Surrogate-model predictions

tetragonal Pt3Ge(101) on top of rhombohedral MgPSe3(0001)
functional: ML-predicted r²SCAN+rVV10
remark: this method failed a lab check: work of separation
ideal work of separation: 0.67 J m⁻²